In0.0625Ga0.9375As0.875Sb0.125/InP on GaAs(001) by ML-HSE06 + spin-orbit coupling (remark: this method failed a lab check) → VBM of In₀.₀₆₂₅Ga₀.₉₃₇₅As₀.₈₇₅Sb₀.₁₂₅ relative to InP 0.53 eV
In0.0625Ga0.9375P/MgSe on GaAs(001) by ML-HSE06 + spin-orbit coupling (remark: this method failed a lab check) → VBM of In₀.₀₆₂₅Ga₀.₉₃₇₅P relative to MgSe 1.41 eV
GaAs/InₓAl₁₋ₓP (x = 0.5625), pseudomorphic on InP(001) by ML-HSE06 + spin-orbit coupling (remark: this method failed a lab check) → VBM of GaAs relative to In₀.₅₆₂₅Al₀.₄₃₇₅P 0.70 eV
GaN/GaN on GaN(0001) by ML-HSE06 + spin-orbit coupling (remark: this method failed a lab check) → VBM of the first layer relative to the second layer 0.00 eV
GaSb/InₓAl₁₋ₓP (x = 0.75), pseudomorphic on InP(001) by ML-HSE06 + spin-orbit coupling (remark: this method failed a lab check) → VBM of GaSb relative to In₀.₇₅Al₀.₂₅P 1.32 eV
In0.375Al0.375Ga0.25As/Hg0.4375Cd0.0625Mg0.5S0.8125Se0.125Te0.0625 on InAs(001) by ML-HSE06 + spin-orbit coupling (remark: this method failed a lab check) → VBM of In₀.₃₇₅Al₀.₃₇₅Ga₀.₂₅As relative to Hg₀.₄₃₇₅Cd₀.₀₆₂₅Mg₀.₅S₀.₈₁₂₅Se₀.₁₂₅Te₀.₀₆₂₅ 0.85 eV
Si₁₋ₓGeₓ (x = 0.71875)/AlₓGa₁₋ₓAs (x = 0.3125), pseudomorphic on Si(001) by ML-HSE06 + spin-orbit coupling (remark: this method failed a lab check) → VBM of Si₀.₂₈₁₂₅Ge₀.₇₁₈₇₅ relative to Al₀.₃₁₂₅Ga₀.₆₈₇₅As 0.47 eV
Si₁₋ₓGeₓ (x = 0.78125)/Si₁₋ₓGeₓ (x = 0.53125), pseudomorphic on Si₀.₄₆₈₇₅Ge₀.₅₃₁₂₅(110) by ML-HSE06 + spin-orbit coupling (remark: this method failed a lab check) → VBM of Si₀.₂₁₈₇₅Ge₀.₇₈₁₂₅ relative to Si₀.₄₆₈₇₅Ge₀.₅₃₁₂₅ 0.26 eV
AlSb/AlAs₁₋ₓSbₓ (x = 0.875), pseudomorphic on In₀.₈₇₅Al₀.₁₂₅As(110) by ML-HSE06 + spin-orbit coupling (remark: this method failed a lab check) → VBM of AlSb relative to AlAs₀.₁₂₅Sb₀.₈₇₅ 0.11 eV
GaAs/In₀.₁₂₅Al₀.₈₇₅As₀.₆₂₅Sb₀.₃₇₅, pseudomorphic on AlAs₀.₈₁₂₅Sb₀.₁₈₇₅(110) by ML-HSE06 + spin-orbit coupling (remark: this method failed a lab check) → VBM of GaAs relative to In₀.₁₂₅Al₀.₈₇₅As₀.₆₂₅Sb₀.₃₇₅ -0.06 eV
Ge/AlₓGa₁₋ₓAs (x = 0.125), pseudomorphic on GaAs(001) by ML-HSE06 + spin-orbit coupling (remark: this method failed a lab check) → VBM of Ge relative to Al₀.₁₂₅Ga₀.₈₇₅As 0.65 eV
In₀.₃₇₅Al₀.₆₂₅P₀.₉₃₇₅Sb₀.₀₆₂₅/AlP₁₋ₓSbₓ (x = 0.4375), pseudomorphic on GaAs(001) by ML-HSE06 + spin-orbit coupling (remark: this method failed a lab check) → VBM of In₀.₃₇₅Al₀.₆₂₅P₀.₉₃₇₅Sb₀.₀₆₂₅ relative to AlP₀.₅₆₂₅Sb₀.₄₃₇₅ -0.57 eV
GaAs/Al0.125Ga0.875As on GaAs0.9375Sb0.0625(001) by ML-HSE06 + spin-orbit coupling (remark: this method failed a lab check) → VBM of GaAs relative to Al₀.₁₂₅Ga₀.₈₇₅As 0.07 eV
Zn0.75Mg0.25Se/In0.25Ga0.75P on GaAs(110) by ML-HSE06 + spin-orbit coupling (remark: this method failed a lab check) → VBM of Zn₀.₇₅Mg₀.₂₅Se relative to In₀.₂₅Ga₀.₇₅P -0.71 eV
GaAs0.5Sb0.5/GaAs on GaAs(001) by ML-HSE06 + spin-orbit coupling (remark: this method failed a lab check) → VBM of GaAs₀.₅Sb₀.₅ relative to GaAs 0.65 eV
AlAs₁₋ₓPₓ (x = 0.1875)/InₓAl₁₋ₓAs (x = 0.1875), pseudomorphic on In₀.₅₅₅Ga₀.₄₄₅As(110) by ML-HSE06 + spin-orbit coupling (remark: this method failed a lab check) → VBM of AlAs₀.₈₁₂₅P₀.₁₈₇₅ relative to In₀.₁₈₇₅Al₀.₈₁₂₅As -0.09 eV
ZnₓCd₁₋ₓSe (x = 0.125)/In₀.₈₇₅Al₀.₁₂₅Sb₀.₅P₀.₅, pseudomorphic on InP(110) by ML-HSE06 + spin-orbit coupling (remark: this method failed a lab check) → VBM of Zn₀.₁₂₅Cd₀.₈₇₅Se relative to In₀.₈₇₅Al₀.₁₂₅Sb₀.₅P₀.₅ -1.13 eV
InₓGa₁₋ₓN (x = 0.3125)/In₀.₆₂₅Al₀.₃₇₅As₀.₁₈₇₅P₀.₈₁₂₅, pseudomorphic on InP(001) by ML-HSE06 + spin-orbit coupling (remark: this method failed a lab check) → VBM of In₀.₃₁₂₅Ga₀.₆₈₇₅N relative to In₀.₆₂₅Al₀.₃₇₅As₀.₁₈₇₅P₀.₈₁₂₅ -0.09 eV
AlₓGa₁₋ₓSb (x = 0.875)/In₀.₁₂₅Al₀.₆₈₇₅Ga₀.₁₈₇₅Sb, pseudomorphic on InAs(001) by ML-HSE06 + spin-orbit coupling (remark: this method failed a lab check) → VBM of Al₀.₈₇₅Ga₀.₁₂₅Sb relative to In₀.₁₂₅Al₀.₆₈₇₅Ga₀.₁₈₇₅Sb -0.13 eV
Si₀.₇₁₈₇₅Ge₀.₂₅Sn₀.₀₃₁₂₅/Si₁₋ₓGeₓ (x = 0.09375), pseudomorphic on Si₀.₇₅Ge₀.₂₅(001) by ML-HSE06 + spin-orbit coupling (remark: this method failed a lab check) → VBM of Si₀.₇₁₈₇₅Ge₀.₂₅Sn₀.₀₃₁₂₅ relative to Si₀.₉₀₆₂₅Ge₀.₀₉₃₇₅ 0.21 eV
InAs₁₋ₓPₓ (x = 0.9375)/In₀.₂₅Al₀.₇₅As₀.₁₈₇₅P₀.₈₁₂₅, pseudomorphic on InP₀.₉₃₇₅Sb₀.₀₆₂₅(001) by ML-HSE06 + spin-orbit coupling (remark: this method failed a lab check) → VBM of InAs₀.₀₆₂₅P₀.₉₃₇₅ relative to In₀.₂₅Al₀.₇₅As₀.₁₈₇₅P₀.₈₁₂₅ 0.04 eV
Al₀.₄₃₇₅Ga₀.₅₆₂₅As₀.₇₅P₀.₂₅/ZnS₁₋ₓSeₓ (x = 0.625), pseudomorphic on GaAs(001) by ML-HSE06 + spin-orbit coupling (remark: this method failed a lab check) → VBM of Al₀.₄₃₇₅Ga₀.₅₆₂₅As₀.₇₅P₀.₂₅ relative to ZnS₀.₃₇₅Se₀.₆₂₅ 0.78 eV
GaAs/ZnTe, pseudomorphic on GaAs(001) by ML-HSE06 + spin-orbit coupling (remark: this method failed a lab check) → VBM of GaAs relative to ZnTe -0.35 eV
Si₁₋ₓGeₓ (x = 0.9375)/Si₀.₄₆₈₇₅Ge₀.₄₆₈₇₅Sn₀.₀₆₂₅, pseudomorphic on Si₀.₈₇₅Ge₀.₁₂₅(001) by ML-HSE06 + spin-orbit coupling (remark: this method failed a lab check) → VBM of Si₀.₀₆₂₅Ge₀.₉₃₇₅ relative to Si₀.₄₆₈₇₅Ge₀.₄₆₈₇₅Sn₀.₀₆₂₅ 0.28 eV